Values estimated by a neural network for possibly hypothetical materials.

When monoclinic W₃CrCa₄S₈O₆ (P2/c) is calculated with ML-r2SCAN+U, the energetic preference for ferromagnetism over the lowest-lying alternative ordering is -3 meV per magnetic atom.

When trigonal Fe₈Ti₇LaN₁₆ (P3m1) is calculated with ML-r²SCAN, the cohesion energy is 5.73 eV/atom.